{"compound": "Co2O3F2", "space_group": "P-1", "method": "ML-HSE06", "estimated band gap [eV]": 1.12}
{"compound": "SnTa2O7", "space_group": "Pa-3, #205", "method": "ML-HSE06", "estimated band gap [eV]": 5.33}
{"compound": "Er4Si4GeTe5", "space_group": "I-42m, #121", "method": "ML-HSE06", "remark": "4f levels left out", "estimated band gap [eV]": 0.00}
{"compound": "GeBr2", "space_group": "P21/c", "method": "ML-HSE06", "estimated band gap [eV]": 3.30}
{"compound": "La4Ga3Ge", "space_group": "Pmm2, #25", "method": "ML-HSE06", "estimated band gap [eV]": 0.00}
{"compound": "KNd4AgAs2O4", "space_group": "I41/a, #88", "method": "an ML model of an optimally tuned hybrid with spin-orbit coupling", "remark": "4f levels left out", "estimated band gap [eV]": 1.59}
{"compound": "In3SiO6", "space_group": "R-3, #148", "method": "ML-HSE06", "estimated band gap [eV]": 0.17}
{"compound": "Fr2K4Ca2Bi4S5O6", "space_group": "P-1, #2", "method": "ML-HSE06", "estimated band gap [eV]": 2.90}
{"compound": "Ba5SrS6", "space_group": "C2/m, #12", "method": "ML-HSE06", "estimated band gap [eV]": 3.10}
{"compound": "Rb10SbAsS8Cl4", "space_group": "Imm2, #44", "method": "ML-HSEsol", "estimated band gap [eV]": 3.10}
{"compound": "RbNaPoCl6", "space_group": "P312, #149", "method": "ML-HSE06", "estimated band gap [eV]": 4.54}
{"compound": "Cd4Se3S", "space_group": "Pmn21", "method": "ML-GW (G₀W₀@HSE06)", "estimated band gap [eV]": 2.21}
{"compound": "SrZnH4", "space_group": "P21/m, #11", "method": "ML-HSE06", "estimated band gap [eV]": 4.15}
{"compound": "C7H4O3Se", "space_group": "P21/c, #14", "method": "ML-HSE06", "estimated band gap [eV]": 2.99}
{"compound": "Sb(TeO3)I", "space_group": "Pnma, #62", "method": "ML-G0W0 with spin-orbit coupling", "estimated band gap [eV]": 3.97}
{"compound": "lead(II) arsenate (Pb3(AsO4)2)", "space_group": "C2/c, #15", "method": "ML-HSE06", "estimated band gap [eV]": 4.35}
{"compound": "KScTeS", "space_group": "P1", "method": "ML-HSE06", "estimated band gap [eV]": 1.84}
{"compound": "CuSn2O5", "space_group": "Pmc21, #26", "method": "ML-HSE06", "estimated band gap [eV]": 2.66}
{"compound": "Pu(CN2)Cl", "space_group": "P21/m, #11", "method": "ML-HSE06", "estimated band gap [eV]": 3.11}
{"compound": "Y12GeBi4Te4Se3", "space_group": "F-43m, #216", "method": "ML-HSE06", "estimated band gap [eV]": 0.00}
{"compound": "In15GaFe2O27", "space_group": "Fm-3m, #225", "method": "ML-HSE06", "estimated band gap [eV]": 2.84}
{"compound": "Ba3Gd2Si3O12", "space_group": "Ia-3d, #230", "method": "ML-HSE06", "estimated band gap [eV]": 5.13}
{"compound": "GeTeSe", "space_group": "I41/a", "method": "ML-HSE06", "estimated band gap [eV]": 1.46}
{"compound": "La3Ga5O12", "space_group": "Ia-3d", "method": "ML-HSE06+D3", "estimated band gap [eV]": 4.92}